These calculated values have been blurred a little, so none is exact

When the +2 state of mobile interstitial Hf in zinc-blende InP is calculated with approximate HSE06, the energy barrier for diffusion (excluding formation) (in all three dimensions) is 1.45 eV.